# Properties predicted by machine learning (not calculations)

Pt3Se2Ge3O12 [Ia-3d] by ML-r2SCAN+U and HSE06 → electronic permittivity 5.5
Rb3GeSe3 [C2/c] by ML-r²SCAN → electronic permittivity by r2SCAN 4.1
CoVO4 [R-3] by ML-HSE → electronic permittivity 5.9
Ag2MgSnTe3S [Cm] by ML-r²SCAN → electronic permittivity by r2SCAN 9
GaCuBr2Cl2 [C2/m] by ML-r²SCAN → electronic permittivity by r2SCAN 3.3
Al7Ta16AsO48 [Fmmm] by ML-HSE → electronic permittivity 5.1
CuMnCrO4 [P4122] by ML-r2SCAN+U and HSE06 → electronic permittivity 7.9
Ge2SnS4 [P21/c] by ML-HSE → electronic permittivity 7.6
rubidium antimonide [Fm-3m] by ML-r2SCAN and r2SCAN+rVV10 → electronic permittivity 6.3
Ba2Pd3O8 [P21/m] by ML-r2SCAN0 → electronic permittivity 5.2
Ca2Be7Zn7Ni16O32 [C2] by ML-HSE → electronic permittivity 4.2
HgCd4Se5 [I-4] by ML-r²SCAN → electronic permittivity 7.6
NaCa4Sb3O12 [R3] by ML-HSE → electronic permittivity 3.3
SnBrF [Pnma] by ML-r2SCAN and r2SCAN+rVV10 → electronic permittivity 4.5
B2BiSb [I-42d] by ML-r2SCAN and r2SCAN+rVV10 → electronic permittivity 15
Sr8Mn3VO14 [I212121] by ML-HSE → electronic permittivity 4.2